# Neural-network predictions for real and hypothetical materials (not calculations)

crystal	symmetry	case	method	remark	result
hexagonal SnIr2Al9	P6/mmm, no. 191	-	ML-r2SCAN, from the Fermi surface	-	mean plasma frequency 3.86 eV
tetragonal NaNiPS4	I4/mcm, no. 140	-	ML-HSE	-	estimated band gap 2.46 eV
TiOs/Ga2AsP(110) interface	-	-	ML-r2SCAN with HSE06 band edges	this method failed a lab check	electron barrier 0.86 eV
hexagonal Y5Ge3	P6_3/mcm, no. 193	-	ML-r²SCAN	without LO-TO splitting	top optical phonon 219 cm-1
orthorhombic GaO(OH)	Pnma, no. 62	-	ML-r²SCAN	-	static permittivity 10.0
1L-WSSe (S side down) in contact with Ti2CCl2	-	-	ML-r2SCAN+rVV10 with HSE06 band edges	this method failed a lab check	electron barrier 0.72 eV
HoTl(110) [Pm-3m]/cadmium cyanamide (01-12) [R-3m] stack	-	-	ML-r2SCAN+rVV10 with HSE06 band edges	this method failed a lab check; 4f levels left out	electron barrier 1.38 eV
tetragonal MgMo2Rh3	P4/mmm, no. 123	-	ML-r²SCAN	-	plasma frequency 6.18 eV
hexagonal V3TePd2Pb2S8	P-62m, no. 189	-	ML-r²SCAN	-	estimated band gap 0.00 eV
monoclinic WZn4	Cm, no. 8	interchange of one Zn atom and one W atom, charge: 0	ML-r²SCAN	-	energy to exchange two nearby atoms 1.33 eV
tetragonal BaS3	P-42_1m, no. 113	N incorporated on the S sublattice (N_S)	ML-HSE	further charges may be stable	transition level above valence band (0/-1) 1.73 eV
a-ZrO2 with a NiSc metal gate	-	-	ML-r²SCAN	a learned potential made the glass	unrelaxed work of separation 3.89 J/m²
rhombohedral GeCO3	R-3c, no. 167	neutral C vacancy (V_C), C-rich limit	ML-r2SCAN+U	-	defect formation energy 3.63 eV
a-Ge0.62Ti0.21Se0.17	-	-	ML-r2SCAN+rVV10	a learned potential made the glass	Young's modulus 77 GPa
Ir(111) on BiOCl(001) (matlockite structure)	-	-	ML-r2SCAN+rVV10 with HSE06 band edges	-	electron barrier 0.42 eV
BeSO4	F-43m	-	ML-GW (G0W0 from r2SCAN)	-	estimated band gap 10.43 eV
cubic YIn3Se6	Fm-3m, no. 225	-	ML-HSE	-	estimated band gap 0.83 eV
Ag4PuO5	Cmcm	-	ML-r²SCAN	-	hole mass 2.59 m_e
amorphous Sr17Sb21S34Te28	-	-	ML-r2SCAN+rVV10	a learned potential made the glass	density 4.78 g/cm³
rhombohedral MoGe3P5	R-3m, no. 166	-	ML-r2SCAN+rVV10	-	energy of formation -0.13 eV/atom
cubic Cs2K3Rb4LaGd2Br18	Fm-3m, no. 225	-	ML-r2SCAN+rVV10	-	energy of formation -2.05 eV/atom
(100)-oriented cubic Ba6Cu7O16 surface	I-43d, no. 220	-	an ML model of the study of adsorption in HSE06 (starting from r2SCAN's structures)	-	adsorption energy of CO by HSE06 -0.95 eV
(0001)-oriented trigonal CuBeAlSi2S7 surface	P3_1, no. 144	-	ML-r2SCAN+rVV10	-	ionization energy 5.62 eV
monoclinic Be2GeSiAs4	Pc, no. 7	-	ML-r2SCAN+rVV10	-	shear modulus 61 GPa
copper disulfide/H-terminated diamond(111) interface	-	-	ML-r2SCAN with HSE06 band edges	this method failed a lab check	electron barrier 4.82 eV
Pb3As2Te6 bilayer	-	-	ML-r2SCAN+rVV10	this method failed a lab check	work of separation 0.349 J/m²
a-Al0.81Sr0.19O1.41	-	-	ML-r2SCAN with HSE06's shift	a learned potential made the glass; this method failed a lab check	estimated Tauc gap 5.42 eV
monoclinic CuCrZrS4	P2, no. 3	-	ML-HSE	-	estimated band gap 1.35 eV
orthorhombic MoCrNiRu	Pmmm, no. 47	-	ML-r2SCAN, quasi-harmonic to first order	-	mean linear thermal expansion at 300 K by r2SCAN 8.6 10⁻⁶/K
Nb3O7Cl	Pnma	-	ML-r²SCAN	-	energy of formation -2.75 eV/atom
bismuth(0001) on Ga-terminated Ti2GaC(0001) (211 MAX type)	-	-	ML-r2SCAN+rVV10	this method failed a lab check	work of separation 0.80 J/m²
(010)-oriented orthorhombic K2Pt3S4 surface	Fmmm, no. 69	from the bulk band edges	ML-HSE	-	ionization energy 4.39 eV